# Predictions of a model fitted to DFT for real and hypothetical materials

trigonal Sr3Te2Se (space group P-3m1, No. 164)
functional: ML-r2SCAN+rVV10
hole mass parallel to the c-axis: 1.0 mₑ

MgZn2O3 (space group Cc)
functional: ML-r2SCAN
maximum phonon frequency: 630 cm-1